Properties predicted by machine learning for real and hypothetical materials:

crystal & symmetry & case & functional & solution energy relative to the elemental solute [eV] \\
\hline
tetragonal In & #139 & Al as a dilute alloying solute & ML-r2SCAN & 0.6 \\
hexagonal Cr & #194 & In as a dilute alloying solute & ML-r2SCAN & 1.0 \\